Estimated by a model fitted to DFT

Task: estimate the surrogate HSE06 result for a Cl–C defect pair (Cl_{C}–C_{Si}) in 3C-SiC (F-43m).
Answer: association energy (neutral defects, energy released on pairing) 2.43 eV

Task: estimate the ML-predicted HSE06 result for an O–Ta defect pair (O_{i}–Ta_{Y}) in cubic Y2O3.
Answer: association energy ((Ta_{Y}-O_{i})′′ from Ta_{Y}^× + O_{i}′′, energy released on pairing) 0.23 eV

Task: estimate the ML-predicted HSE06 result for a defect pair of substitutional vanadium and substitutional Pt in diamond cubic Si.
Answer: association energy (E_F = E_v + E_g/2, energy released on pairing) 1.06 eV

Task: estimate the estimated HSE06 result for the Bi–vacancy pair (Vac_{Ge}–Bi_{Ge}) in Ge-I.
Answer: association energy ((Bi_{Ge}-Vac_{Ge})′′′ from Bi_{Ge}^• + Vac_{Ge}′′′′, energy released on pairing) 1.75 eV

Q: What does surrogate HSE06 give for a Ti–Be defect pair (Ti_{Zr}–Be_{Zr}) in HfZrO4 (Pc) (chemically ordered alloy)?
A: The association energy ((Be_{Zr}-Ti_{Zr})′ from Be_{Zr}′ + Ti_{Zr}^×, energy released on pairing) is 0.27 eV.

Q: What does ML-predicted HSE06 give for a W–Mn defect pair (W_{In}–Mn_{In}) in bixbyite In2O3?
A: The association energy (Fermi level at the host's own trapped hole's level, energy released on pairing) is -1.16 eV.

Task: estimate the ML-HSE06 result for a Si–Sb defect pair (Si_{Ga}–Sb_{Ga}) in wurtzite GaN.
Answer: association energy (neutral defects, energy released on pairing) -0.35 eV

Q: What does ML-estimated HSE06 give for a Na–Cl defect pair (Na_{Al}–Cl_{O}) in α-Al2O3 (R-3c)?
A: The association energy (E_F = E_v + E_g/2, energy released on pairing) is 1.58 eV.